All values below are estimates from a machine-learned model of what the named method would give, not calculations or measurements. Some random noise has been added.

Method: ML-HSE06; property: pair binding energy (energy of the isolated neutral defects minus that of the neutral pair); structure: the first-neighbour pair formed by the H interstitial and substitutional Na on the Ge site in SiGe; value: 2.21 eV.
ML-HSE06 predicts the pair binding strength (energy by which the neutral pair lies below its separate neutral constituents) for the first-neighbour pair formed by Ga at a site normally held by Ge and an extra Ag atom between lattice sites in germanium to be about 1.2 eV.
The ML-r2SCAN bulk-to-interface segregation energy for a single Ti interstitial at the interface between Lu (hcp) and Si(001) (remark: an idealized interface) is -2.4 eV.
For bixbyite Sc2O3 containing substitutional H on the O site and one Au atom in an interstitial position as nearest neighbours, the pair binding energy (energy of the isolated neutral defects minus that of the neutral pair) expected from ML-HSE06 is 1.5 eV.
The ML-HSE06 capture energy (drop in energy on adding one neutral interstitial to the neutral cluster) for the dopant-decorated vacancy Te2V in silicon with the Nb interstitial attached is about 1.81 eV.
Q: What is the ML-HSE06 defect-defect binding energy for a single Be atom replacing Si with Ti occupying one Hf site as its nearest neighbour in HfSiO4 (remark: all defects neutral)? A: 1.02 eV.
With ML-r2SCAN+rVV10, the relaxed separation work (lower of the values for leaving the impurity on the film or on the substrate) for Fe(110) on Ni2B(101) (CuAl2 structure) with 7.9 atoms of S per square nanometre between them (remark: this method has passed no lab check, and failed one on pairs that react) is 1.80 J/m².
Using ML-r2SCAN, we find that the segregation energy (negative when the best interface site is more stable than a site inside the semiconductor) for Ti on Si(110) with a single Hf interstitial at the interface (remark: an idealized interface) is about -2.6 eV.
The ML-HSE06 pair binding strength (energy by which the neutral pair lies below its separate neutral constituents) for As on the F sublattice directly beside the H interstitial in fluorite CaF2 is 5.3 eV.
Applied to the Ca (fcc)/Ge(001) interface with a substitutional Sn atom (remark: an idealized interface), ML-r2SCAN gives the minimum segregation energy (interface minus semiconductor interior, at the most favourable site) as -0.2 eV.
When W(110) in contact with rock salt-type TiC(001) across an interface containing 9.5e14 Cl atoms per square centimetre (remark: this method has passed no lab check, and failed one on pairs that react) is treated with ML-r2SCAN+rVV10, the interfacial work of separation is 0.55 J/m².
